At the ML-r2SCAN on a learned potential's paths level, migration of the Bi vacancy in orthorhombic Bi2Ir in Pnnm (path: the easiest) shows a migration barrier of 1.27 eV.
According to ML-r²SCAN, a neutral S vacancy in CuScSeS in C2/m (S-rich) has a formation energy of 3.75 eV.
At the ML-r2SCAN+rVV10 level, a-TiBO<sub>x</sub> (Ti:B = 74:26) (remark: a learned potential made the glass) shows a density of 3.46 g/cm³.
According to ML-r²SCAN, NbCuGeSb3Ir in P-3m1 has a plasma frequency of 3.36 eV.